Estimated by a model fitted to DFT

Task: estimate the ML-estimated r²SCAN+rVV10 result for cubic CdS(111)A covered by La2BiO2(101) (remark: this method failed a lab check: work of separation).
Answer: W_sep 1.44 J/m²

Q: What does ML-estimated r²SCAN+rVV10 give for ZnF2(100) covered by Sb(0001) (remark: this method failed a lab check: work of separation)?
A: The W_sep is 0.31 J/m².

Q: What does ML-estimated r²SCAN+rVV10 give for CuZn(110) on Zr-ended CaZrO3(010) (orthorhombic perovskite structure) (remark: this method failed a lab check: a work of adhesion's change between two substrates)?
A: The W_sep is 1.08 J/m².

Q: What does ML-estimated r²SCAN+rVV10 give for Pd(001) on ReO3(110) (rhenium trioxide structure) (remark: this method has passed no lab check, and failed one on pairs that react)?
A: The W_sep is 0.9 J/m².

Task: estimate the ML-estimated r²SCAN+rVV10 result for Pca21 HfO2(100) on I4/mcm Ba3SiO5(001).
Answer: W_sep 1.41 J/m²

Q: What does ML-estimated r²SCAN+rVV10 give for CuAl(001) covered by TiRe(100)?
A: The W_sep is 4.11 J/m².

Q: What does ML-estimated r²SCAN+rVV10 give for InGaP2(112) [zincblende (110)] covered by cubic ZnS(100)?
A: The W_sep is 0.76 J/m².

Task: estimate the ML-estimated r²SCAN+rVV10 result for Pm-3m YbIn(100) on R-3 BaSnF6(10-10) (remark: this method failed a lab check: work of separation).
Answer: W_sep 2.62 J/m²

Q: What does ML-estimated r²SCAN+rVV10 give for ZrNi3(0001) covered by TbHg(111)?
A: The W_sep is 3.17 J/m².

Q: What does ML-estimated r²SCAN+rVV10 give for Ni2B(110) covered by NiAl(111)?
A: The W_sep is 5.32 J/m².

Q: What does ML-estimated r²SCAN+rVV10 give for CaI2(0001) covered by Co2FeAl(110) (remark: this method failed a lab check: work of separation)?
A: The W_sep is 0.25 J/m².

Task: estimate the ML-estimated r²SCAN+rVV10 result for Im-3m Fe(110) on Pm-3m TmIn3(100).
Answer: W_sep 2.45 J/m²

Q: What does ML-estimated r²SCAN+rVV10 give for Na(110) on top of HfSiO4(101) (remark: this method failed a lab check: a work of adhesion's change between two substrates)?
A: The W_sep is 1.05 J/m².

Q: What does ML-estimated r²SCAN+rVV10 give for Pm-3m YZn(110) on P-62m SrP(10-10) (remark: this method failed a lab check: work of separation)?
A: The W_sep is 1.53 J/m².

Q: What does ML-estimated r²SCAN+rVV10 give for ThCl4(101) covered by Sr2Nb5O9(001) (remark: this method failed a lab check: work of separation)?
A: The W_sep is 0.94 J/m².

Q: What does ML-estimated r²SCAN+rVV10 give for Fm-3m KF(100) on F-43m CuI(100)?
A: The W_sep is 0.18 J/m².

Task: estimate the ML-estimated r²SCAN+rVV10 result for Rh2P(111) covered by HoRh(110).
Answer: W_sep 3.05 J/m²

Task: estimate the ML-estimated r²SCAN+rVV10 result for TiAl(101) on SiO2(100) (rutile structure) (remark: this method failed a lab check: a work of adhesion's change between two substrates).
Answer: W_sep 0.83 J/m²

Q: What does ML-estimated r²SCAN+rVV10 give for NiAl(110) on Sr-ended SrVO3(001) (cubic perovskite structure) (remark: this method has passed no lab check, and failed one on pairs that react)?
A: The W_sep is 1.01 J/m².

Task: estimate the ML-estimated r²SCAN+rVV10 result for SrZnO2(001) covered by Na2HgO2(001).
Answer: W_sep 0.64 J/m²

Q: What does ML-estimated r²SCAN+rVV10 give for Cmcm BaPdS2(010) on Fm-3m CaO(100)?
A: The W_sep is 0.66 J/m².

Task: estimate the ML-estimated r²SCAN+rVV10 result for P4/mbm V3B2(100) on Pnnm RuAs2(001) (remark: this method failed a lab check: work of separation).
Answer: W_sep 4.41 J/m²

Q: What does ML-estimated r²SCAN+rVV10 give for Pm-3m TiTc(110) on P3121 Te(10-10) (remark: this method failed a lab check: work of separation)?
A: The W_sep is 2.87 J/m².

Task: estimate the ML-estimated r²SCAN+rVV10 result for AlO2H(100) covered by KLaS2(10-14).
Answer: W_sep 0.59 J/m²